{"formula": "1L GeS/WSi₂ (110)", "xc": "ML-r²SCAN+rVV10 with HSE06 band edges", "remark": "this method failed a lab check", "barrier height ΦBn [eV]": 0.89}
{"formula": "1L SnSe/PdBi₂", "xc": "ML-r²SCAN+rVV10 with HSE06 band edges", "remark": "this method failed a lab check", "barrier height ΦBn [eV]": 0.60}
{"formula": "monolayer MoSe2 on Sc(0001)", "xc": "ML-r²SCAN+rVV10 with HSE06 band edges", "remark": "this method failed a lab check", "barrier height ΦBn [eV]": 0.71}
{"formula": "1L BiOCl/Mo (111)", "xc": "ML-r²SCAN+rVV10 with HSE06 band edges", "remark": "this method failed a lab check", "barrier height ΦBn [eV]": -0.55}
{"formula": "1L WSSe (Se side down)/PtTe₂", "xc": "ML-r²SCAN+rVV10 with HSE06 band edges", "remark": "this method failed a lab check", "barrier height ΦBn [eV]": 1.04}
{"formula": "monolayer TiS3 on Ta(111)", "xc": "ML-r²SCAN+rVV10 with HSE06 band edges", "remark": "this method failed a lab check", "barrier height ΦBn [eV]": 0.01}
{"formula": "1L antimonene/Ir (110)", "xc": "ML-r²SCAN+rVV10 with HSE06 band edges", "remark": "this method failed a lab check", "barrier height ΦBn [eV]": 0.96}
{"formula": "1L SnSe/VSe₂", "xc": "ML-r²SCAN+rVV10 with HSE06 band edges", "remark": "this method failed a lab check", "barrier height ΦBn [eV]": 1.46}
{"formula": "1L α-In₂Se₃ (octahedral In down)/Ru (10-11)", "xc": "ML-r²SCAN+rVV10 with HSE06 band edges", "remark": "this method failed a lab check", "barrier height ΦBn [eV]": -0.09}
{"formula": "1L h-BN/Ru (0001)", "xc": "ML-r²SCAN+rVV10 with HSE06 band edges", "remark": "this method failed a lab check", "barrier height ΦBn [eV]": 2.88}
{"formula": "1L TiS₃/Au (100)", "xc": "ML-r²SCAN+rVV10 with HSE06 band edges", "remark": "this method failed a lab check", "barrier height ΦBn [eV]": 0.25}
{"formula": "1L ZrSe₂/CoSi₂ (111)", "xc": "ML-r²SCAN+rVV10 with HSE06 band edges", "remark": "this method failed a lab check", "barrier height ΦBn [eV]": 0.30}
{"formula": "monolayer α-In2Se3 (tetrahedral In down) on NbN(100)", "xc": "ML-r²SCAN+rVV10 with HSE06 band edges", "remark": "this method failed a lab check", "barrier height ΦBn [eV]": 0.00}
{"formula": "monolayer InSe on Re(0001)", "xc": "ML-r²SCAN+rVV10 with HSE06 band edges", "remark": "this method failed a lab check", "barrier height ΦBn [eV]": 0.68}
{"formula": "1L WSe₂/Cu (100)", "xc": "ML-r²SCAN+rVV10 with HSE06 band edges", "remark": "this method failed a lab check", "barrier height ΦBn [eV]": 0.71}
{"formula": "1L HfS₂/Sb (01-12)", "xc": "ML-r²SCAN+rVV10 with HSE06 band edges", "remark": "this method failed a lab check", "barrier height ΦBn [eV]": 0.25}